Estimates, from a fitted model

Columns: ML-estimated band gap energy [eV]; ML-estimated temperature of fusion [K]; ML-estimated bulk modulus [GPa]; ML-estimated characteristic Debye temperature [K]
CeFO4Sb 3.2, 1500, 100, 380
In₄Te₄Hg₅Se₇ 1.0, 960, 32, 140
Cs₂Cd₂.₉₆Ba₀.₀₄Te₄ 2.4, 1100, 19, 130
CeNiBi 0.31, 1500, 74, 230
K₁₅LiSn₇Se₂₂ 2.1, 890, 16, 160
CsTl₀.₆₃In₀.₂₁Cl₃ 2.6, 710, 16, 140
Mg₂Sb₂Se₅ [P2₁, no. 4] 1.4, 1000, 35, 210
Si₀.₉₂Sn₀.₀₈ 0.9, 1400, 90, 520
Ag₂FeSn₃Te₈ 0.37, 830, 34, 160
LiY₀.₆Lu₀.₄F₄ 10.9, 1100, 80, 390
Ba(LiO)2 [P-3m1] 5.1, 1600, 71, 410
NaO8Rb3Sn3 3.7, 1400, 77, 350
Y₀.₉₄La₀.₀₆O₁.₄H₀.₂ 5.0, 2300, 140, 460
Br9Cs3La2 5.4, 1000, 15, 140
HoBS₃ 2.8, 1400, 70, 320
GdTl(SbO₄)₂ 2.8, 1500, 150, 370
AgPSe₃ 1.9, 710, 21, 150
Sr2YInS5 3.0, 1600, 55, 280
Se₀.₄S₀.₆ 2.2, 400, 11, 160
Y2Mn2S5 2.0, 1700, 62, 290
EuLa₂Se₄ [I4̄3d, no. 220] 1.4, 1900, 66, 220
K2VHS4 2.2, 790, 18, 210
AlO₁₂Y₇ 6.0, 2400, 150, 510
FeCuMo₂.₉Ta₀.₁O₈ 0.9, 1500, 170, 450
Na₂In₃CuSe₆ 1.7, 1000, 33, 190
Na₀.₈K₀.₂NO₂ 3.2, 560, 22, 290
Sb₀.₀₇Bi₀.₉₃SI 1.6, 800, 23, 140
BaTiCu4Sb0.06P3.94O17 2.7, 1400, 80, 470
Ba₀.₃Mg₂.₇N₂ 2.8, 1700, 110, 630
BrCl₃Nd₄Se₄ 2.5, 1400, 51, 220
CsNdHgS₃ 3.0, 1300, 33, 180
Al₀.₄₅Hg₀.₅₅Sb₀.₃₄Te₀.₆₆ 1.1, 910, 37, 170